* interface between HfRu and Si(110): ML-r²SCAN interfacial energy σ 0.88 J m-2
* Ag₈Al₈HgMg₁₅Te₃₂(121) surface [No. 82]: ML-r²SCAN specific surface energy 0.40 J m-2